Machine-learning estimates, not calculations

We ran ML-hybrid DFT (HSE06) on Bi on C's site next to interstitial Li in 4H-SiC (P63mc) (remark: shallow levels aren't counted) and found that its (0/2+) transition level below the conduction band is 1.09 eV.